## AlB2-type YSi2(11-20)/Cs2TeCl6(111) Schottky contact
ML-r2SCAN+rVV10 with HSE06 band edges results
remark: this method failed a lab check
E_c − E_F at the interface: 0.5 eV

## Ta(100)/MgSe2(100) Schottky contact
ML-r2SCAN+rVV10 with HSE06 band edges results
remark: this method failed a lab check
E_c − E_F at the interface: 1.3 eV

## Nb2B3(010)/AlAs(110) Schottky contact
ML-r2SCAN+rVV10 with HSE06 band edges results
remark: this method failed a lab check
E_c − E_F at the interface: 1.0 eV

## NiGe(101)/cubic C(111) Schottky contact, coincidence cell 2
ML-r2SCAN+rVV10 with HSE06 band edges results
remark: this method failed a lab check
E_c − E_F at the interface: 4.4 eV

## Nb4N5(100)/Cu2GeSe3(010) Schottky contact
ML-r2SCAN+rVV10 with HSE06 band edges results
remark: this method failed a lab check
E_c − E_F at the interface: 0.1 eV

## Sr(10-10)/InAs(110) Schottky contact
ML-r2SCAN+rVV10 with HSE06 band edges results
remark: this method failed a lab check
E_c − E_F at the interface: -0.4 eV

## TiSi(110)/rhombohedral Al2O3(0001) Schottky contact
ML-r2SCAN+rVV10 with HSE06 band edges results
remark: this method failed a lab check
E_c − E_F at the interface: 4.2 eV

## MoP(0001)/CaS(100) Schottky contact
ML-r2SCAN+rVV10 with HSE06 band edges results
remark: this method failed a lab check
E_c − E_F at the interface: 0.4 eV

## NbP(101)/trigonal Si3N4(10-10) Schottky contact
ML-r2SCAN+rVV10 with HSE06 band edges results
remark: this method failed a lab check
E_c − E_F at the interface: 4.0 eV

## In(101)/Bi2O2Te(101) Schottky contact
ML-r2SCAN+rVV10 with HSE06 band edges results
remark: this method failed a lab check
E_c − E_F at the interface: -0.6 eV

## Ti2AlC(0001)/Bi4Ge3O12(100) Schottky contact
ML-r2SCAN+rVV10 with HSE06 band edges results
remark: this method failed a lab check
E_c − E_F at the interface: 1.9 eV

## Au(111)/BaMg2Sb2(0001) Schottky contact
ML-r2SCAN+rVV10 with HSE06 band edges results
remark: this method failed a lab check
E_c − E_F at the interface: 0.6 eV

## LaPd3(111)/AlF3(10-14) Schottky contact
ML-r2SCAN+rVV10 with HSE06 band edges results
remark: this method failed a lab check
E_c − E_F at the interface: 3.1 eV

## PdHg(110)/KI(100) Schottky contact
ML-r2SCAN+rVV10 with HSE06 band edges results
remark: this method failed a lab check
E_c − E_F at the interface: 2.2 eV

## Th(100)/GeSb2Te4(0001) Schottky contact
ML-r2SCAN+rVV10 with HSE06 band edges results
remark: this method failed a lab check
E_c − E_F at the interface: 0.0 eV

## Fm-3m Ni(100) on P-4m2 AlGaAs2(100) [zincblende (110)]
ML-r2SCAN+rVV10 with HSE06 band edges results
remark: this method failed a lab check
E_c − E_F at the interface: 0.8 eV

## LaZn(100)/TlInTe2(211) Schottky contact, coincidence cell 4
ML-r2SCAN+rVV10 with HSE06 band edges results
remark: this method failed a lab check
E_c − E_F at the interface: 0.0 eV

## LiTl(110)/rhombohedral CuAlO2(01-12) Schottky contact
ML-r2SCAN+rVV10 with HSE06 band edges results
remark: this method failed a lab check
E_c − E_F at the interface: 1.2 eV

## W2C(111)/Ca3SnO(100) Schottky contact
ML-r2SCAN+rVV10 with HSE06 band edges results
remark: this method failed a lab check
E_c − E_F at the interface: 0.7 eV

## Hf2Ge(112)/CaCN2(01-12) Schottky contact
ML-r2SCAN+rVV10 with HSE06 band edges results
remark: this method failed a lab check
E_c − E_F at the interface: 1.7 eV

## Fm-3m YP(100) on Fm-3m Li2Te(110), fit 3
ML-r2SCAN+rVV10 with HSE06 band edges results
remark: this method failed a lab check
E_c − E_F at the interface: 1.6 eV

## P-31m Ta2N(0001) on C2/m As2Te3(100)
ML-r2SCAN+rVV10 with HSE06 band edges results
remark: this method failed a lab check
E_c − E_F at the interface: 0.3 eV

## Fe(110)/CaCrO4(101) Schottky contact
ML-r2SCAN+rVV10 with HSE06 band edges results
remark: this method failed a lab check
E_c − E_F at the interface: 0.3 eV

## MnAs(10-10)/Lu2SiO5(20-1) Schottky contact
ML-r2SCAN+rVV10 with HSE06 band edges results
remark: this method failed a lab check
E_c − E_F at the interface: 2.8 eV